Surrogate-model predictions

crystal & theory & remark & work of separation W$_{sep}$ [J m-2] \\
\hline
SnO$_{2}$(100) (P4$_{2}$/mnm) with an YCo$_{5}$(10$\bar{1}$0) (P6/mmm) overlayer & ML-estimated r2SCAN+rVV10 & this method failed a lab check: work of separation & 2.79 \\
GaF$_{3}$(0001) (R$\bar{3}$c) with a Pt(111) (Fm$\bar{3}$m) overlayer & ML-estimated r2SCAN+rVV10 & this method failed a lab check: work of separation & 1.17 \\